According to ML-r²SCAN, YMnB2 (Pnma) has a plasma frequency ω$_p$ of 1.7 eV. According to ML-r²SCAN, MgAg$_2$SiS$_4$ (I-4) has a heat of formation of -0.8 eV/atom. At the ML-r²SCAN+rVV10 level, Na(110) on a MnP-type NiGe(111) substrate (remark: this method failed a lab check) shows an interfacial cleavage energy of 1.4 J m-2. According to ML-r²SCAN, NiTh$_2$P$_2$ (P6$_3$/mmc) has a predicted band gap of 0.0 eV.